# Machine-learning estimates for materials that may not exist (not simulated directly)

[ML-r2SCAN] rhombohedral zirconium magnesium selenide (Zr2MgSe3) [#166]: elastic stiffness C44 = 48.2 GPa
[ML-r2SCAN] orthorhombic yttrium copper zirconium sulfide (YCuZrS4) [#74]: elastic stiffness C44 = 39.2 GPa
[ML-r2SCAN+rVV10] orthorhombic CuCa2RbSbAs2 [#49]: elastic stiffness C44 = 18.9 GPa
[ML-r2SCAN] orthorhombic scandium hafnium platinum germanide (Sc2HfPt4Ge4) [#71]: elastic stiffness C44 = 65.2 GPa